Surrogate-model predictions

Q: What does ML-estimated r2SCAN+rVV10 give for the PdHg(111)/bcc W(110) interface?
A: The work of separation W_sep is 3.48 J/m².

Q: What does ML-estimated r2SCAN+rVV10 give for the ZrMo₂(111)/TiSe₂(0001) interface?
A: The work of separation W_sep is 2.4 J/m².

Q: What does ML-estimated r2SCAN+rVV10 give for Fm-3m Ag(100) on P21/c Ag2SiS3(001) (remark: this method failed a lab check: work of separation)?
A: The work of separation W_sep is 0.9 J/m².

Q: What does ML-estimated r2SCAN+rVV10 give for P6/mmm YCu5(0001) on Pnma PbCl2(001) (remark: this method failed a lab check: work of separation)?
A: The work of separation W_sep is 1.06 J/m².

Task: estimate the ML-estimated r2SCAN+rVV10 result for Pm-3m LaB6(111) on Pm-3m YPd3(111).
Answer: work of separation W_sep 3.26 J/m²

Q: What does ML-estimated r2SCAN+rVV10 give for the Sr(101̄1)/V₂AlC(0001) interface?
A: The work of separation W_sep is 1.97 J/m².

Q: What does ML-estimated r2SCAN+rVV10 give for Pnma CaTiO3(100) on Pm-3m LaAlO3(110)?
A: The work of separation W_sep is 3.33 J/m².

Task: estimate the ML-estimated r2SCAN+rVV10 result for the ZrN(100)/CdSnAs₂(100) interface (remark: this method failed a lab check: work of separation).
Answer: work of separation W_sep 1.05 J/m²

Q: What does ML-estimated r2SCAN+rVV10 give for the Sr₂Si(010)/CaIn₂P₂(101̄2) interface?
A: The work of separation W_sep is 1.48 J/m².

Task: estimate the ML-estimated r2SCAN+rVV10 result for Im-3m Ta(110) on Pnma BaCu2Se2(101) (remark: this method failed a lab check: work of separation).
Answer: work of separation W_sep 2.64 J/m²

Task: estimate the ML-estimated r2SCAN+rVV10 result for Pm-3m NbRh3(111) on Fm-3m Li2O(111) (remark: this method failed a lab check: work of separation).
Answer: work of separation W_sep 1.21 J/m²

Q: What does ML-estimated r2SCAN+rVV10 give for Pcca BiGaO3(001) on P42/nmc HfO2(100)?
A: The work of separation W_sep is 1.68 J/m².

Q: What does ML-estimated r2SCAN+rVV10 give for the Ag(110)/Mo₃Ge(100) interface?
A: The work of separation W_sep is 2.71 J/m².

Q: What does ML-estimated r2SCAN+rVV10 give for the TaN(112̄0) (P6̄m2)/SmRh(111) interface?
A: The work of separation W_sep is 3.66 J/m².

Q: What does ML-estimated r2SCAN+rVV10 give for the CaSO₄(010)/Bi₁₂GeO₂₀(100) interface?
A: The work of separation W_sep is 0.46 J/m².

Q: What does ML-estimated r2SCAN+rVV10 give for the SiTe₂(101̄0)/Ni₂Si(001) interface?
A: The work of separation W_sep is 1.85 J/m².

Task: estimate the ML-estimated r2SCAN+rVV10 result for the MgCu₂(100)/β-W(110) interface.
Answer: work of separation W_sep 3.92 J/m²

Q: What does ML-estimated r2SCAN+rVV10 give for the Al(110)/hexagonal NbN(101̄0) interface?
A: The work of separation W_sep is 2.45 J/m².

Q: What does ML-estimated r2SCAN+rVV10 give for the PdAs₂(100)/LaSe(100) interface?
A: The work of separation W_sep is 2.07 J/m².

Q: What does ML-estimated r2SCAN+rVV10 give for the cubic La(100)/HfMo₂(110) interface?
A: The work of separation W_sep is 3.03 J/m².

Task: estimate the ML-estimated r2SCAN+rVV10 result for CoSi₂(110) (fluorite structure) covered by Ca(001) (remark: this method has passed no lab check, and failed one on pairs that react).
Answer: work of separation W_sep 2.31 J/m²

Q: What does ML-estimated r2SCAN+rVV10 give for ZnTiO₃(101̄4) (ilmenite structure) covered by Ag(001) (remark: this method failed a lab check: a work of adhesion's change between two substrates)?
A: The work of separation W_sep is 0.82 J/m².

Q: What does ML-estimated r2SCAN+rVV10 give for the CsHgF₃(100)/YF₃(010) interface?
A: The work of separation W_sep is 0.52 J/m².

Task: estimate the ML-estimated r2SCAN+rVV10 result for Fm-3m TiC(100) on P21/c LaTaO4(100) (remark: this method failed a lab check: work of separation).
Answer: work of separation W_sep 0.79 J/m²

Q: What does ML-estimated r2SCAN+rVV10 give for Fm-3m Pt(100) on Pm-3m ScPt(110)?
A: The work of separation W_sep is 4.74 J/m².

Q: What does ML-estimated r2SCAN+rVV10 give for the Sb₂S₃(100)/Ga₂Se₃(010) interface?
A: The work of separation W_sep is 0.32 J/m².

Task: estimate the ML-estimated r2SCAN+rVV10 result for Im-3m Na(110) on Fm-3m NdTe(100).
Answer: work of separation W_sep 0.49 J/m²

Q: What does ML-estimated r2SCAN+rVV10 give for the Sc₃InN(110)/Sr₄As₂O(001) interface (remark: this method failed a lab check: work of separation)?
A: The work of separation W_sep is 1.34 J/m².

Q: What does ML-estimated r2SCAN+rVV10 give for the LaZn₅(101̄0)/Ge(111) interface (remark: this method failed a lab check: work of separation)?
A: The work of separation W_sep is 2.31 J/m².

Q: What does ML-estimated r2SCAN+rVV10 give for the InAs(100)/CuGaO₂(011̄2) interface?
A: The work of separation W_sep is 0.78 J/m².

Task: estimate the ML-estimated r2SCAN+rVV10 result for the NaTmS₂(101̄4)/AgLaOS(001) interface.
Answer: work of separation W_sep 1.22 J/m²

Task: estimate the ML-estimated r2SCAN+rVV10 result for the NbP(001)/cubic SrZrO₃(100) interface (remark: this method failed a lab check: work of separation).
Answer: work of separation W_sep 2.08 J/m²